orthorhombic Al₆AuPdPt₂Rh₂ in Cmmm, #65 by ML-r²SCAN => elastic constant (C33) 229 GPa
orthorhombic AlCuS₄Sb in Imma, #74 by ML-r²SCAN => elastic constant (C33) 119 GPa
Na3UO4 in I4/mmm by ML-r²SCAN+U => elastic constant (C33) 147 GPa
tetragonal As₂NiScSr in I4̄m2, #119 by ML-r²SCAN => elastic constant (C33) 86 GPa
monoclinic Ba₂CeO₆Pa in C2/m, #12 by ML-r²SCAN+U => elastic constant (C33) 175 GPa
tetragonal AlCoO₆S in P4₂nm, #102 by ML-r²SCAN => elastic constant (C33) 544 GPa
triclinic Cd₁₄H₁₄MgN₁₂O₆ in P1̄, #2 by ML-r²SCAN+rVV10 => elastic constant (C33) 93 GPa
monoclinic AlW₄Zn in C2/m, #12 by ML-r²SCAN => elastic constant (C33) 393 GPa
orthorhombic MoNiO₆Te in P2₁2₁2, #18 by ML-r²SCAN+U+rVV10 => elastic constant (C33) 95 GPa
tetragonal AlCuIn₂Pd₂Zr₂ in P4̄m2, #115 by ML-r²SCAN => elastic constant (C33) 165 GPa
orthorhombic Mn₂MoP in Cmcm, #63 by ML-r²SCAN => elastic constant (C33) 291 GPa
rhombohedral Hf₃N₂ in R3̄c, #167 by ML-r²SCAN => elastic constant (C33) 403 GPa
WTi3 in P63/mmc by ML-r²SCAN => elastic constant (C33) 230 GPa
Na2Ti6O13 in C2/m by ML-r²SCAN => elastic constant (C33) 243 GPa
SrY3Zn3In in C2/m by ML-r²SCAN => elastic constant (C33) 86 GPa
Sc2TiH6 in P6/mmm by ML-r²SCAN => elastic constant (C33) 217 GPa
triclinic O₁₃Pu₄Sb₂ in P1̄, #2 by ML-r²SCAN => elastic constant (C33) 244 GPa
orthorhombic C₂GdMo in Pnma, #62 by ML-r²SCAN => elastic constant (C33) 341 GPa
orthorhombic CaMoSi₂ in Aea2, #41 by ML-r²SCAN => elastic constant (C33) 214 GPa
BaSn3O4 in P-62c by ML-r²SCAN => elastic constant (C33) 129 GPa
tetragonal Al₂S₄Sr in I422, #97 by ML-r²SCAN => elastic constant (C33) 120 GPa
monoclinic Al₇Ga₄Y₃ in C2/m, #12 by ML-r²SCAN => elastic constant (C33) 146 GPa
ilmenite-type MgMnO₃ by ML-r²SCAN+U => elastic constant (C33) 293 GPa
monoclinic CaCrO₈P₂ in C2/m, #12 by ML-r²SCAN+U => elastic constant (C33) 143 GPa
orthorhombic S₂SiZn₂ in Imm2, #44 by ML-r²SCAN => elastic constant (C33) 118 GPa
LaNiAs2 in P-1 by ML-r²SCAN => elastic constant (C33) 143 GPa
monoclinic Mg₇Sn₅ in C2/m, #12 by ML-r²SCAN => elastic constant (C33) 71 GPa
tetragonal Al₄CoHf₂La₆Pt₇ in I4mm, #107 by ML-r²SCAN => elastic constant (C33) 137 GPa
Ga2S3 in Fddd by ML-r²SCAN => elastic constant (C33) 70 GPa
monoclinic F₇HfLu in P2₁/c, #14 by ML-r²SCAN => elastic constant (C33) 123 GPa
orthorhombic CrIn₄Sc₂Zn in Amm2, #38 by ML-r²SCAN => elastic constant (C33) 119 GPa
monoclinic Al₅Rh₂ in C2/c, #15 by ML-r²SCAN => elastic constant (C33) 246 GPa